Approximate values from a learned model:

Task: estimate the ML-r2SCAN+rVV10 result for the Pd3Te2(110) (Cmcm)/indium fluoride (01-12) (R-3c) interface (remark: this method failed a lab check).
Answer: ideal work of separation 0.6 J/m^2